# Learned estimates of DFT results

When triclinic Ti2BaCs8O9 (P-1) is calculated with ML-r2SCAN, the formation energy is -2.23 eV per atom.
We ran ML-r2SCAN on tetragonal Ti3Ag3S8 (I4/mmm) and found that its formation energy is -0.94 eV per atom.
We ran ML-r2SCAN+rVV10 on monoclinic W4Sc3CoY4O24 (P21/c) and found that its formation energy is -3.14 eV per atom.
When VRh2Mg3 (P4/mmm) is calculated with ML-r2SCAN, the formation energy is -0.37 eV per atom.